# Surrogate-model predictions for real and hypothetical materials

[ML-r2SCAN+rVV10] ZnCd3Ga3Sb3O13 (Pmn21, No. 31): hole mass (along c) = 4 m_e
[ML-r2SCAN+rVV10] Sr3NbP3Te (Pnma, No. 62): Debye temperature of the mean phonon frequency = 327 K
[ML-r²SCAN] CaNdPSe (R3m, No. 160): elastic constant (C13) = 39 GPa
[ML-r²SCAN] Cu2AgSn (P63/mmc, No. 194): plasmonic quality −ε1/ε2 at 633 nm = 0.2
[ML-r²SCAN] La2Zn6P3 (P-62m): rms Fermi velocity = 4.3 ×10⁵ m/s
[ML-r²SCAN] Ca4Mn3CoNi3Ru (P31m, No. 157) (remark: probably metallic, and in good metals electrons carry most of the heat): minimum lattice thermal conductivity = 0.73 W/(m K)
[ML-r²SCAN] RuMn2Se4 (C2/m, No. 12): spin polarisation at Fermi level = 93 %
[ML-r²SCAN] SrTiSiO5 (C2/c, No. 15): distance to the next valence band = 0.02 eV